# ML estimates for materials that may not exist

Q: What does ML-DFT (r2SCAN) give for KAlH₄ [Pnma]?
A: The hole mass is 2.94 m0.

Task: estimate the ML-r²SCAN+rVV10 result for SiBiTeSe₃ [C2].
Answer: hole mass 0.98 m0

Task: estimate the ML-DFT (r2SCAN) result for LiAlO2 [P-4m2].
Answer: hole mass 2.59 m0

Q: What does ML-r²SCAN+rVV10 give for Ba3Bi2 [Pnma]?
A: The hole mass is 0.89 m0.

Q: What does ML-r²SCAN+rVV10 give for SrCoOsO6 [C2/c]?
A: The hole mass is 8.0 m0.

Q: What does ML-r²SCAN+rVV10 give for BaSrSeS [R3m]?
A: The hole mass is 0.94 m0.

Task: estimate the ML-DFT (r2SCAN) result for SrB₂O₄ [Cccm].
Answer: hole mass 2.20 m0

Q: What does ML-DFT (r2SCAN) give for MgAsVS₄ [Imma]?
A: The hole mass is 1.63 m0.

Task: estimate the ML-r²SCAN+U result for V₂(BO₄)₃ [P2₁/c].
Answer: hole mass 12.3 m0

Task: estimate the ML-r²SCAN+rVV10 result for Sr₂ZnZrSe₅ [Cmc2₁].
Answer: hole mass 0.87 m0

Q: What does ML-r²SCAN+U give for Mg₂NiTeO₆ [I2₁2₁2₁]?
A: The hole mass is 7.3 m0.

Task: estimate the ML-r²SCAN+rVV10 result for ordered Cs₀.₆₂₅K₀.₃₇₅H [C2/m].
Answer: hole mass 1.17 m0

Task: estimate the ML-DFT (r2SCAN) result for Cs₂ScAuH₆ [I4/mmm].
Answer: hole mass 0.90 m0

Task: estimate the ML-DFT (r2SCAN) result for CsH₂AsO₄ [P2₁/c].
Answer: hole mass 20.0 m0

Q: What does ML-DFT (r2SCAN) give for Ca₂MnN₂ [C2/m]?
A: The hole mass is 1.59 m0.

Q: What does ML-DFT (r2SCAN) give for Fr2Ta4O11 [R-3c]?
A: The hole mass is 3.9 m0.

Task: estimate the ML-r²SCAN+rVV10 result for P28H46Ni [P-1].
Answer: hole mass 8.9 m0

Q: What does ML-r²SCAN+rVV10 give for C₃H₉Li₂NO₇S [P-1]?
A: The hole mass is 20.4 m0.

Q: What does ML-r²SCAN+rVV10 give for C14H14N2Rb2O5 [Pc]?
A: The hole mass is 11.5 m0.

Q: What does ML-DFT (r2SCAN) give for Rb₂Li₂ThO₄ [C2/m]?
A: The hole mass is 5.2 m0.

Task: estimate the ML-r²SCAN+rVV10 result for Zr₂AtF₅ [P2₁2₁2₁].
Answer: hole mass 1.61 m0

Task: estimate the ML-DFT (r2SCAN) result for Sr₃In₄O₉ [R3].
Answer: hole mass 4.7 m0

Q: What does ML-r²SCAN+U give for PO [P1]?
A: The hole mass is 0.92 m0.

Task: estimate the ML-r²SCAN+rVV10 result for Sc2Si2O7 [Fd-3m].
Answer: hole mass 1.99 m0

Task: estimate the ML-DFT (r2SCAN) result for RbAc(CO₃)₂ [C2/c].
Answer: hole mass 4.3 m0

Task: estimate the ML-r²SCAN+rVV10 result for Ba₂MgZnO₂Te₂ [P3m1].
Answer: hole mass 0.85 m0

Task: estimate the ML-DFT (r2SCAN) result for Ca₂Ag₅F₁₂ [C222₁].
Answer: hole mass 10.8 m0

Task: estimate the ML-r²SCAN+rVV10 result for Si₁₄H₁₂BF₂NO₂ [P-1].
Answer: hole mass 2.32 m0

Q: What does ML-r²SCAN+rVV10 give for C11H21NO7 [P21]?
A: The hole mass is 11.8 m0.

Task: estimate the ML-DFT (r2SCAN) result for HgTc₂O₈ [P-3].
Answer: hole mass 3.4 m0

Q: What does ML-DFT (r2SCAN) give for Ba₃InN₃ [P6₃/m]?
A: The hole mass is 1.49 m0.

Task: estimate the ML-r²SCAN+rVV10 result for Ca₂MgBr₆ [P2₁/c].
Answer: hole mass 3.24 m0